Values estimated by a neural network for known or invented materials (not simulated directly).

At the ML model of a dielectric-dependent hybrid with spin–orbit coupling level, NaNbO3/LaAl0.5Sc0.5O3 on NaSbO3(001) (remark: this method failed a lab check) shows an E_v(first layer) - E_v(second layer) of -0.11 eV.